# ML estimates for real and hypothetical materials

With ML-r²SCAN+rVV10 with HSE06 band edges, we obtain for Pm-3m Sr3SnO(110) on a F-43m boron phosphide (110) substrate (remark: this method failed a lab check) an electron barrier of 0.8 eV. Calculations on Mg1 Sn1 Tb1 [I4/mmm] with ML-r2SCAN meta-GGA yield a formation energy of -0.7 eV/atom. With ML-HSEsol, we obtain for Cd1 Mg1 Te2 [I-42d] a static dielectric constant of 8. Calculations on the (0001) surface of SrFeRuO6 [P312] with ML-r²SCAN+U+rVV10 yield an ionization potential of 4.1 eV.